Estimates for ideal, clean interfaces

Task: estimate the ML-predicted r²SCAN+rVV10 result for orthorhombic NiB(110) covered by hexagonal NbSe2(0001).
Answer: work of interfacial separation 1.55 J/m²